Surrogate-model predictions

| Crystal | Theory | Remark | Work of separation [J/m²] |
|---|---|---|---|
| Rb2S(110) covered by Sc2C(01-11) | estimated r2SCAN+rVV10 | this method failed a lab check: work of separation | 0.79 |
| Sr3GaN3(0001) covered by SnS2(0001) | estimated r2SCAN+rVV10 | - | 0.59 |
| Ir(111)–NbN(001) (rock salt structure) interface | estimated r2SCAN+rVV10 | this method has passed no lab check, and failed one on pairs that react | 3.76 |
| Bi2TeO6(010) covered by BaSnF6(10-10) | estimated r2SCAN+rVV10 | - | 0.77 |
| P63/mmc La(0001) on Pm-3m TiIr3(111) | estimated r2SCAN+rVV10 | - | 3.74 |
| MgB4(001) covered by HoTl(111) | estimated r2SCAN+rVV10 | this method failed a lab check: work of separation | 2.47 |
| P-3m1 HfTe2(0001) on Pm-3m LuMg(111) | estimated r2SCAN+rVV10 | - | 1.4 |
| monoclinic BiVO4(010) covered by Nb3Ge(100) | estimated r2SCAN+rVV10 | this method failed a lab check: work of separation | 2.74 |
| NaI(110) covered by NbAu2(11-20) | estimated r2SCAN+rVV10 | this method failed a lab check: work of separation | 0.73 |
| CoSn2(110) covered by HfRu(110) | estimated r2SCAN+rVV10 | - | 2.94 |
| FePt(100) covered by Zr5Al3C(0001) | estimated r2SCAN+rVV10 | - | 4.15 |
| Cu15Si4(100) covered by NiMnSb(100) | estimated r2SCAN+rVV10 | - | 2.88 |
| Ag3PS4(100) covered by V2O5(001) | estimated r2SCAN+rVV10 | - | 0.38 |
| Ti2AlN(0001) covered by CrO2(101) | estimated r2SCAN+rVV10 | - | 5.91 |
| YPt2(111) covered by Zr2Si(001) | estimated r2SCAN+rVV10 | - | 4.1 |
| Pnma TlF3(010) on P3121 Te(10-10) | estimated r2SCAN+rVV10 | - | 0.58 |
| Cmcm HfSi2(001) on I-42m Cu2WS4(001) | estimated r2SCAN+rVV10 | this method failed a lab check: work of separation | 0.54 |
| LiI(110) covered by MoP(10-11) | estimated r2SCAN+rVV10 | this method failed a lab check: work of separation | 0.91 |
| BeTe(111)A covered by Bi2Te3(0001) | estimated r2SCAN+rVV10 | - | 0.66 |
| ZrPtGe(100) covered by Ni(100) | estimated r2SCAN+rVV10 | - | 4.06 |
| Hf2Si(001) covered by NbO(100) | estimated r2SCAN+rVV10 | - | 4.15 |
| SmSF(001) covered by Ti(0001) | estimated r2SCAN+rVV10 | this method failed a lab check: work of separation | 2.56 |
| Pnnm FeP2(101) on F-43m BP(100) | estimated r2SCAN+rVV10 | - | 2.63 |
| Fe3Si(111) covered by ZrGe(010) | estimated r2SCAN+rVV10 | - | 3.64 |